Output of a DFT surrogate for possibly hypothetical materials (not simulated directly).

When a silicon-site vacancy in SiAs in C2/m is calculated with ML-r2SCAN+rVV10 with HSE06 band edges (remark: further charges may be stable), the (0/-) charge transition level above the VBM is 0.58 eV.

We ran ML-r2SCAN+rVV10 with HSE06 band edges on cubic SiC₂N₄(111) covered by orthorhombic Zr₂Se(110) (remark: this method failed a lab check) and found that its barrier height Φ_Bn is 2.27 eV.

We ran ML-r2SCAN+rVV10 on melt-quenched amorphous Si₂₅.₁Zn₁₂.₄O₆₂.₅ (remark: a learned potential made the glass) and found that its mass density (ρ) is 2.98 g/cm³.

We ran ML-r2SCAN+rVV10 on Ga₂S₅ in C2/m and found that its estimated energy gap is 1.73 eV.

We ran ML-r2SCAN+U on SrLa₂Mn₂S₇ in I4mm and found that its bulk elastic modulus is 69 GPa.

When NiPdTi₂O₆ in R3 is calculated with ML-r2SCAN+U, the electron effective mass m* is 6.2 m0.

We ran ML-r2SCAN with HSE06 band edges on titanium at the niobium position in Ca₃Al₃NbSi₂O₁₄ in P321 (remark: further charges may be stable) and found that its (0/-) charge transition level above the VBM is 1.60 eV.

When orthorhombic CaH₂(100) deposited on cubic Si(110), lattice match 2 is calculated with ML-r2SCAN+rVV10 with HSE06 band edges, the valence-band offset (CaH₂ minus Si) is -1.87 eV.

When orthorhombic MoO₃(100) deposited on trigonal ZrS₂(0001) is calculated with ML-r2SCAN+rVV10 with HSE06 band edges, the valence-band offset (MoO₃ minus ZrS₂) is -2.28 eV.

When Rh₄Ca₃ in R3 is calculated with ML-HSE06 hybrid DFT, the estimated energy gap is 0.00 eV.

When YCoNiGe₂ in I4̄m2 is calculated with ML-r2SCAN meta-GGA, the ħω_p is 4.32 eV.

We ran ML-r2SCAN meta-GGA on Hf2Mg2Ag2Ge3O13 in Pbcn and found that its estimated energy gap is 2.64 eV.

When zinc-blende AlSb(100) deposited on chalcopyrite CuInTe₂(001), lattice match 3 is calculated with ML-r2SCAN+rVV10 with HSE06 band edges, the valence-band offset (AlSb minus CuInTe₂) is -0.38 eV.

We ran ML-r2SCAN+rVV10 on Cs₈Lu₂Sn₃Te₆S₇ in Cmc2₁ and found that its electron effective mass m* is 0.59 m0.

We ran ML-r2SCAN meta-GGA on amorphous Se65Y21Ti14 oxide (remark: a learned potential made the glass) and found that its formation energy is -2.11 eV/atom.

We ran ML-r2SCAN+rVV10 on Cu₆RhPd in Amm2 and found that its bulk elastic modulus is 185 GPa.

When copper diffusing interstitially in CaCu₂O₂ in I4₁/amd (ion charge: 1, path: the easiest) is calculated with ML-HSE06 on a learned potential's paths, the migration energy is 0.01 eV.

When melt-quenched amorphous germanium-tellurium-selenium-sulfur (26 at.% Ge, 23 at.% Te, 37 at.% Se and 14 at.% S) is calculated with ML-r2SCAN meta-GGA (remark: a learned potential made the glass), the dielectric constant κ (static) is 10.7.

We ran ML-r2SCAN+rVV10 on a HfTe₂ contact to single-layer SnSe and found that its work of adhesion W_adh for rigid separation is 0.33 J/m2.

When tetragonal Cu₂ZnGeSe₄(101) grown on rock-salt LiI(100) is calculated with ML-r2SCAN+rVV10 (remark: this method failed a lab check), the interfacial work of separation is 0.28 J/m2.

We ran ML-r2SCAN meta-GGA on MgAuPd in Pnma and found that its estimated energy gap is 0.00 eV.

When AlRhF₆ in Fm3̄m is calculated with ML-r2SCAN meta-GGA, the static k value is 4.70.

We ran ML-r2SCAN+rVV10 on amorphous Ni11Se89 (remark: a learned potential made the glass) and found that its formation energy is -0.01 eV/atom.

We ran ML-r2SCAN and HSE06 on Gd₃Bi₅O₁₂ in I4̄3m and found that its static k value is 18.6.

We ran ML-r2SCAN meta-GGA on Ba₂ScTaO₆ in P1̄ and found that its r2SCAN high-frequency relative permittivity is 4.57.

We ran ML-r2SCAN+rVV10 on amorphous Hf63In25Pb12 oxide (remark: a learned potential made the glass) and found that its Young's modulus E is 113 GPa.

We ran ML-r2SCAN+rVV10 on the (101) surface of Au2ZnIn2S5 in C2221 and found that its E_vac − E_VBM is 6.07 eV.

We ran ML-HSE06+SOC on the junction between In₀.₅Al₀.₅As₀.₅₆₂₅Sb₀.₄₃₇₅ and MgSe₀.₈₁₂₅Te₀.₁₈₇₅, (110) orientation, at the in-plane lattice constant of GaSb (remark: this method failed a lab check) and found that its conduction-band offset (MgSe₀.₈₁₂₅Te₀.₁₈₇₅ minus In₀.₅Al₀.₅As₀.₅₆₂₅Sb₀.₄₃₇₅) is 0.37 eV.

When TaNi2Ga on AlGaN2(0001) is calculated with ML-r2SCAN with HSE06 band edges (remark: this method failed a lab check), the barrier height Φ_Bn is 1.33 eV.

When a neutral oxygen-site vacancy in LiSbO₃ in Pmma (O-rich) is calculated with ML-r2SCAN meta-GGA, the formation enthalpy is 3.23 eV.

When C on O's site in Ag2CdO4 in I41/a is calculated with ML-r2SCAN with HSE06 band edges (remark: further charges may be stable), the (0/-) charge transition level above the VBM is 2.01 eV.

When a TiIr contact to InAlAs₂(110) is calculated with ML-r2SCAN with HSE06 band edges (remark: this method failed a lab check), the barrier height Φ_Bn is 0.40 eV.